| Crystal | Space group | Method | Predicted band gap [eV] |
|---|---|---|---|
| Ni$_{12}$N$_3$Cl$_5$F$_{10}$ | P1 | ML-HSE06 | 3.54 |
| BaMgGa | Pnma | ML-HSE06 | 0.00 |
| Rb$_4$TiCF$_{12}$ | P$\bar{3}$m1 | ML-GW (G0W0@r2SCAN) | 9.07 |
| Ca$_{12}$LuAl$_{20}$V$_2$Pd$_9$ | R3 | ML-HSE06 | 0.00 |
| Cs2K14Pd3Br6Cl22 | P3 | ML-HSE06 | 2.38 |
| RbUSe$_2$F | P2$_1$/m | ML-HSE06 | 2.36 |
| Ba$_2$MnF$_7$ | Immm | ML-HSE06 | 4.07 |
| RbCuTe | Pmma | ML-HSEsol | 2.01 |